{"formula": "Li2PbCeSe4(021) surface", "sg": "No. 1", "xc": "ML-r2SCAN+rVV10", "valence band maximum below the vacuum level [eV]": 5.30}
{"formula": "Sr6TeO12", "sg": "R-3", "case": "(0001) surface", "xc": "ML-r2SCAN+rVV10", "valence band maximum below the vacuum level [eV]": 5.18}
{"formula": "PbZrO3 (lead zirconate)", "sg": "No. 87", "case": "(110) slab", "xc": "ML-r²SCAN", "valence band maximum below the vacuum level [eV]": 5.33}
{"formula": "Mg2AlGaPb3S8(001) surface", "sg": "No. 4", "xc": "ML-r2SCAN+D4", "valence band maximum below the vacuum level [eV]": 5.75}
{"formula": "NaGaH3(010) surface", "sg": "No. 14", "xc": "ML-r²SCAN", "valence band maximum below the vacuum level [eV]": 5.53}
{"formula": "CaTaO2Sb", "sg": "Pmc21", "case": "(010) surface", "xc": "ML-r²SCAN", "valence band maximum below the vacuum level [eV]": 3.74}
{"formula": "C11H9NO4(001) surface", "sg": "No. 2", "xc": "ML-r2SCAN+rVV10", "valence band maximum below the vacuum level [eV]": 5.64}
{"formula": "MgAl2GeN4", "sg": "Pmn21", "case": "(110) surface", "xc": "ML-r2SCAN+rVV10", "valence band maximum below the vacuum level [eV]": 5.24}
{"formula": "kesterite Ag2FeSnS4(100) surface", "xc": "ML-r²SCAN", "valence band maximum below the vacuum level [eV]": 5.57}
{"formula": "FeSeO4", "sg": "Pnma", "case": "(011) surface", "xc": "ML-r2SCAN+U+rVV10", "valence band maximum below the vacuum level [eV]": 6.61}
{"formula": "Li3Se4(001) surface", "sg": "No. 12", "xc": "ML-r2SCAN+D4", "valence band maximum below the vacuum level [eV]": 4.75}
{"formula": "RbNbMo2Se6", "sg": "P-62m", "case": "(10-12) surface", "xc": "ML-r²SCAN", "valence band maximum below the vacuum level [eV]": 4.33}
{"formula": "K3PtIn3O8", "sg": "R-3m", "case": "(0001) surface", "xc": "ML-r²SCAN", "valence band maximum below the vacuum level [eV]": 1.40}
{"formula": "HfS3 (hafnium trisulfide)", "sg": "No. 11", "case": "(001) slab", "xc": "ML-r2SCAN+D4", "valence band maximum below the vacuum level [eV]": 6.32}
{"formula": "Ca2SiSe4(100) surface", "sg": "No. 40", "xc": "ML-r²SCAN", "valence band maximum below the vacuum level [eV]": 5.34}
{"formula": "ordered K0.875Li0.125Si(111) surface", "sg": "No. 205", "xc": "ML-r²SCAN", "valence band maximum below the vacuum level [eV]": 2.61}